Learned estimates of DFT results for known or invented materials (not calculations).

According to ML-r²SCAN+rVV10, the Sb(0001)/NiGe(210) (MnP structure) interface (remark: this method failed a lab check) has a work of separation W_sep of 0.9 J/m^2. According to ML-r²SCAN+rVV10, the Cu3Au(111)/BiOCl(001) (matlockite structure) interface (remark: this method failed a lab check) has a work of separation W_sep of 0.4 J/m^2. At the ML-r²SCAN+rVV10 level, the W(110)/SrO(110) (rock salt structure) interface (remark: this method failed a lab check) shows a work of separation W_sep of 1.8 J/m^2. At the ML-r²SCAN+rVV10 level, the CuPd(110)/Ti-terminated Ti2AlN(0001) (211 MAX structure) interface (remark: this method failed a lab check) shows a work of separation W_sep of 5.0 J/m^2. At the ML-r²SCAN+rVV10 level, the Sn(100)/B-terminated ZrB2(0001) (aluminium diboride structure) interface (remark: this method failed a lab check) shows a work of separation W_sep of 2.4 J/m^2. At the ML-r²SCAN+rVV10 level, the Cu3Au(111)/VN(001) (rock salt structure) interface (remark: this method failed a lab check) shows a work of separation W_sep of 1.7 J/m^2. According to ML-r²SCAN+rVV10, Ba(110) on MoB2(01−12) (rhombohedral MoB2 structure) (remark: this method failed a lab check) has a work of separation W_sep of 2.3 J/m^2. According to ML-r²SCAN+rVV10, the Pt3Sn(111)/NaCl(001) (rock salt structure) interface (remark: this method failed a lab check) has a work of separation W_sep of 0.4 J/m^2. According to ML-r²SCAN+rVV10, the Ru(0001)/YAlO3(001) (orthorhombic perovskite structure) interface (remark: this method failed a lab check) has a work of separation W_sep of 1.7 J/m^2. According to ML-r²SCAN+rVV10, the Ir(111)/TaB(101) (CrB structure) interface (remark: this method failed a lab check) has a work of separation W_sep of 5.0 J/m^2. According to ML-r²SCAN+rVV10, the NiAl(110)/Ga-terminated Ti2GaC(0001) (211 MAX structure) interface (remark: this method failed a lab check) has a work of separation W_sep of 2.8 J/m^2. According to ML-r²SCAN+rVV10, the Rh(111)/B-terminated MoB2(0001) (rhombohedral MoB2 structure) interface (remark: this method failed a lab check) has a work of separation W_sep of 4.5 J/m^2.